# Estimates from a network trained on simulations for materials that may not exist (not first-principles results)

With ML-HSE, we obtain for non-crystalline Si0.48Sr0.41Ta0.11OxNy (N/(N+O) = 0.15) (remark: a learned potential made the glass) an estimated band gap Eg including band-tail states of 4.40 eV.

With ML-HSE, we obtain for non-crystalline As37Ga16Ge7Se40 (remark: a learned potential made the glass) an estimated energy gap excluding band tails of 1.96 eV.

Calculations on non-crystalline Si0.61Al0.39OxNy (N/(N+O) = 0.29) with ML-HSE (remark: a learned potential made the glass) yield an estimated band gap Eg including band-tail states of 4.63 eV.

Calculations on non-crystalline Si0.83Ti0.17O2 with ML-HSE (remark: a learned potential made the glass) yield an estimated band gap Eg including band-tail states of 5.22 eV.

With ML-HSE, we obtain for amorphous Si93Sc7 oxide (remark: a learned potential made the glass) an estimated band gap Eg including band-tail states of 6.24 eV.

With ML-HSE, we obtain for non-crystalline Si0.57Al0.43OxNy (N/(N+O) = 0.27) (remark: a learned potential made the glass) an estimated band gap Eg including band-tail states of 4.60 eV.

Calculations on non-crystalline Ge12S35Sb16Se37 with ML-HSE (remark: a learned potential made the glass) yield an estimated energy gap excluding band tails of 2.25 eV.

Calculations on non-crystalline TiO2-SiO2-Y2O3 (23.1 mol% SiO2 and 9.9 mol% Y2O3, balance TiO2) with ML-HSE (remark: a learned potential made the glass) yield an estimated band gap Eg including band-tail states of 4.21 eV.

Calculations on non-crystalline Ge26Se74 with ML-HSE (remark: a learned potential made the glass) yield an estimated energy gap excluding band tails of 2.39 eV.

Calculations on amorphous As26Si5Se35Te34 with ML-r²SCAN+D3 (remark: a learned potential made the glass) yield an estimated energy gap excluding band tails of 1.30 eV.

Calculations on amorphous Al46La30Se24 oxide with ML-r²SCAN (remark: a learned potential made the glass) yield an estimated band gap Eg including band-tail states of 3.69 eV.

Calculations on amorphous Ge47Y40Ru13 oxide with ML-r²SCAN (remark: a learned potential made the glass) yield an estimated band gap Eg including band-tail states of 3.03 eV.

With ML-r²SCAN, we obtain for non-crystalline TiO2-SiO2-La2O3-SrO (38.1 mol% SiO2, 4.1 mol% SrO and 3.1 mol% La2O3, balance TiO2) (remark: a learned potential made the glass) an estimated band gap Eg including band-tail states of 3.08 eV.

With ML-HSE, we obtain for non-crystalline Sb14Si11Te75 (remark: a learned potential made the glass) an estimated energy gap excluding band tails of 1.30 eV.

With ML-r²SCAN+D3, we obtain for non-crystalline Ge22Sb11Se44Si23 (remark: a learned potential made the glass) an estimated energy gap excluding band tails of 1.46 eV.

With ML-HSE, we obtain for amorphous Ge9Se91 (remark: a learned potential made the glass) an estimated energy gap excluding band tails of 2.29 eV.

Calculations on non-crystalline Ta0.61Si0.39OxNy (N/(N+O) = 0.25) with ML-HSE (remark: a learned potential made the glass) yield an estimated band gap Eg including band-tail states of 3.41 eV.

Calculations on non-crystalline S59Ta41 with ML-HSE (remark: a learned potential made the glass) yield an estimated energy gap excluding band tails of 2.86 eV.

Calculations on non-crystalline SiO2-MgO-SrO-TiO2 (28 mol% MgO, 19 mol% SrO and 9 mol% TiO2, balance SiO2) with ML-HSE (remark: a learned potential made the glass) yield an estimated band gap Eg including band-tail states of 4.77 eV.

Calculations on non-crystalline Y2O3-Al2O3-SiO2 (24.1 mol% Al2O3 and 21.4 mol% SiO2, balance Y2O3) with ML-r²SCAN (remark: a learned potential made the glass) yield an estimated band gap Eg including band-tail states of 4.28 eV.

Calculations on non-crystalline GeOxNy (N/(N+O) = 0.35) with ML-r²SCAN (remark: a learned potential made the glass) yield an estimated band gap Eg including band-tail states of 2.50 eV.

With ML-r²SCAN, we obtain for non-crystalline Al0.76Si0.24OxNy (N/(N+O) = 0.17) (remark: a learned potential made the glass) an estimated band gap Eg including band-tail states of 3.50 eV.

With ML-r²SCAN, we obtain for amorphous Ta39La32Si29 oxide (remark: a learned potential made the glass) an estimated band gap Eg including band-tail states of 4.06 eV.

With ML-HSE, we obtain for non-crystalline Si0.67Mg0.33OxNy (N/(N+O) = 0.28) (remark: a learned potential made the glass) an estimated band gap Eg including band-tail states of 4.40 eV.